Surrogate-model predictions

crystalline InGaZnO4, with Ga and Zn ordered in rows, S on O's site next to Y on In's site
functional: estimated HSE06
binding energy of the complex formed via S_O(+2) + Y_In(0) → S_O–Y_In(+2): 0.11 eV

4H-SiC, Au on Si's site next to Sn on Si's site
functional: surrogate HSE06
remark: shallow levels aren't counted
(+1/0) level measured from the valence band maximum: 0.12 eV

h-BN, single Se atom replacing N in the first coordination shell of Si at a site normally held by B
functional: ML-predicted HSE06
remark: shallow levels aren't counted
transition level above valence band (+1/0): 2.08 eV

rutile GeO2 (P42/mnm), nearest-neighbour pair of the Ge monovacancy and W occupying one Ge site
functional: ML-estimated HSE06
Fermi-level-dependent binding energy at the valence band's top: 0.98 eV